Surrogate-model predictions

Within estimated r²SCAN+rVV10, K(110) on SiO2(0001) (quartz structure) (remark: this method failed a lab check: a work of adhesion's change between two substrates) is found to have a reversible work per unit area to separate the interface into two free surfaces of 0.4 J m⁻². Within estimated r²SCAN+rVV10, α-CaF2(110) on cubic cesium hexachloroplumbate(IV) (110) is found to have a work per unit area to separate the interface into two free surfaces of 0.2 J m⁻².